Calculated results with some random noise added

- tetragonal titanium dioxide (space group No. 141), diffusion of the Ga_{Ti}-Vac_{Ti} complex, anatase, 5- charge state: approximate HSE06 (remark: The guest and the vacancy have formal charges of one sign, so they may repel, and be kept together only by the definition) ΔE_m ([0 1 0] direction) 2.36 eV
- hexagonal tungsten disulfide (space group No. 194), magnesium hopping between interstitial positions, bulk 2H, 2+ charge state: approximate r2SCAN migration barrier in the (0 0 1) plane 1.09 eV
- MgO (space group Fm-3m), Ga migration by the interstitial mechanism, rock-salt, charge +3: approximate r2SCAN E_mig for 3D diffusion 0.7 eV
- tetragonal tin dioxide (space group No. 136), diffusion of the Ta_{Sn}-Vac_{Sn} complex, rutile, 3- charge state: approximate r2SCAN ΔE_m ([0 0 1] direction) 3.39 eV
- tetragonal germania (space group No. 136), diffusion of the Si_{Ge}-Vac_{Ge} complex, rutile, 4- charge state: approximate HSE06 ΔE_m ([0 0 1] direction) 2.75 eV
- Cu (space group Fm-3m), Zn migration by the vacancy mechanism, fcc, on Cu's site, paired with a vacancy of Cu: approximate r2SCAN E_mig for 3D diffusion 1.1 eV
- BN (space group F-43m), Ni migration by the interstitial mechanism, zinc-blende, charge +2, unpaired electrons: 2: approximate HSE06 E_mig for 3D diffusion 1.82 eV
- SiC (space group F-43m), N migration by the interstitial mechanism, 3C, charge 0, unpaired electrons: 1: approximate r2SCAN E_mig for 3D diffusion 1.82 eV